{"formula": "TiTa2Ir", "sg": "Ama2", "case": "neutral Ti vacancy, Ti-rich", "xc": "ML-DFT (r2SCAN)", "E_f [eV]": 3.5}
{"formula": "O2RbSb", "sg": "P-1", "case": "neutral vacancy on the rubidium sublattice, Rb-rich limit", "xc": "ML-r2SCAN+rVV10", "E_f [eV]": 4.1}
{"formula": "CuPt2Zr", "sg": "Pmmn", "case": "neutral vacancy on the copper sublattice, Cu-rich limit", "xc": "ML-DFT (r2SCAN)", "E_f [eV]": 1.0}
{"formula": "Al2CuMn", "sg": "Cmcm", "case": "neutral vacancy on the manganese sublattice, Mn-rich limit", "xc": "ML-DFT (r2SCAN)", "E_f [eV]": 1.0}